Estimated by a model fitted to DFT

m-HfO$_2$, silver–nickel complex (Ag$_{\mathrm{Hf}}$–Ni$_{\mathrm{Hf}}$) / ML-HSE06 / pair binding energy (Fermi level at the host's own trapped hole's level, positive if bound): 0.26 eV